A fitted model's guesses for materials that may not exist (not calculations)

Calculations on In4Au3Sr2S (P-4m2) with ML-DFT-r2SCAN yield a reflectance at a wavelength of 550 nm of 55 %.